Estimated by a model fitted to DFT

Crystal; Symmetry; System; Theory; Migration barrier [eV]
InP; F-43m; vanadium migration by the interstitial mechanism, zinc-blende, charge +3; estimated r2SCAN; 1.41